C₉H₁₃NO₅ (No. 2) | ML-DFT-HSE06 | estimated Eg: 4.28 eV
AsIn₃SSe₂ (No. 8) | ML-DD-RSH-CAM with spin-orbit coupling | estimated Eg: 1.43 eV
Br₁₃Er₂Na₂Rb₄Te₃ (No. 225) | ML-DFT-HSE06 (remark: 4f levels left out) | estimated Eg: 0.13 eV
CsO₁₆SbTe₃Zn₄ (No. 2) | ML-DFT-HSE06 | estimated Eg: 3.35 eV
CoO₄PbSi (No. 4) | ML-DFT-HSE06 | estimated Eg: 4.00 eV
Cd₂Cu₂GeS₁₀Zn₅ (No. 25) | an ML model of an optimally tuned hybrid with spin-orbit coupling | estimated Eg: 1.72 eV
In₂NOTi₄ (No. 164) | ML-DFT-HSE06 | estimated Eg: 0.00 eV
Fe₄NiP₁₃Zr₂ (No. 62) | ML-DFT-HSE06 | estimated Eg: 0.00 eV